ML-DFT-r2SCAN gives a neutral Ca vacancy in Ca3MoN4 (Pmn21) (Ca-rich) a defect formation energy of 6.25 eV.

ML-DFT-r2SCAN predicts that a neutral missing oxygen atom (v(O)) in Be3Zr2O7 (I4/mmm) (under oxygen-rich conditions) has a defect formation energy of 5.92 eV.